1. CsLi₉HS₂O₁₂F₅ (P1): ML-DFT-r2SCAN effective mass (holes) 20 m0
2. BeYAl3O7 (P21): ML-DFT-r2SCAN effective mass (holes) 6 m0
3. Zn₁₂W₁₁MoO₄₈ (C2): ML-DFT-r2SCAN effective mass (holes) 5 m0
4. KCuOsCl₆ (C2): ML-r2SCAN+rVV10 effective mass (holes) 7 m0
5. Cr₃Nb₂WO₁₂ (I4₁md): ML-r2SCAN+U effective mass (holes) 3.1 m0
6. Li₂BaCl₄ (Pbam): ML-r2SCAN+U effective mass (holes) 2.4 m0
7. PdBr₃ (P-1): ML-r2SCAN+rVV10 effective mass (holes) 2.1 m0
8. Li₃CuAt₄ (I-42m): ML-r2SCAN+rVV10 effective mass (holes) 2.4 m0
9. PSnO(BO₃) (R3m): ML-r2SCAN+U effective mass (holes) 2.0 m0
10. In₂GeS (P4₂/mmc): ML-DFT-r2SCAN effective mass (holes) 0.5 m0
11. C₃H₆N₂O (I4₁/a): ML-r2SCAN+rVV10 effective mass (holes) 6 m0
12. WAs2O7 (C2): ML-r2SCAN+U effective mass (holes) 4 m0